Machine-learning estimates, not calculations

* V2AlC (0001) (P63/mmc) grown on AgYTe2 (001) (P-421m): ML-predicted r2SCAN+rVV10 (remark: this method failed a lab check: work of separation) work of separation 2.05 J/m^2